Surrogate-model predictions

Within ML-estimated r²SCAN+rVV10, P4/mmm MnGa(001) on P63/mmc CaIn2P2(0001) (remark: this method failed a lab check: work of separation) is found to have a work of interfacial separation of 2.13 J m⁻².